Estimates, from a fitted model

For each compound: ML-estimated high-frequency dielectric constant; ML-estimated band gap [eV]; ML-estimated thermal conductivity [W/(m K)]; ML-estimated static permittivity; ML-estimated Young's modulus [GPa]
cubic Fe4SrP12 (Im-3) | 19, 0.22, 9, 28.1, 265
SrErCoB4O10 | 3.1, 3.19, 2.8, 8.7, 164
Bi0.18Dy0.82VO4 | 4.2, 3.13, 4.1, 15.1, 122
Fe2Be3F10 | 1.9, 4.83, 3.1, 5.5, 83
LaCd3Sb3 | 18, 0.14, 1.5, 26.6, 57
NiEu2O4 | 5.3, 2.64, 4.2, 16.1, 159
Pr2Sm4Cu3O12 | 5.9, 1.65, 3.2, 22.8, 181
platinic bromide | 5.8, 1.27, 1.4, 5.5, 22.4
cubic perovskite CoTlF3 | 3.1, 4.04, 2.2, 10.7, 88
P0.1N0.9 | 2.6, 4.80, 3.9, 3.48, 12.9
Al2Na6Si4Te3O23 | 2.6, 4.72, 2.0, 8.3, 112
CuKI3 | 5.1, 1.60, 0.46, 7.9, 15.5
BrTe | 9, 1.40, 1.0, 14.8, 21.0
Al0.576Sc0.064In0.13Ga0.23N | 4.7, 4.08, 8, 10.9, 244
Sc12Cu2Ba2O22 | 4.3, 2.95, 3.4, 18.2, 202
Bi0.5Eu0.5Br3 | 4.5, 2.12, 0.61, 8.2, 19.9
Y0.1Zr0.9Se1.9 | 10, 1.10, 3.7, 38.5, 55
MgGd2O4 | 4.1, 5.67, 3.1, 20.0, 185
Sc0.6Al0.4N | 6.8, 2.66, 9, 29.7, 348
Mg2VN3 | 5.7, 2.48, 10, 12.5, 162
Rb0.95Cs0.05MnF3 | 2.1, 7.36, 2.5, 7.6, 79
NaCl0.6Br0.4 | 2.5, 7.40, 2.7, 6.1, 32.9
SnP2Se6 | 9, 1.64, 1.4, 18.5, 29.5
RbMn2Br5 | 3.2, 4.26, 0.9, 6.7, 16.4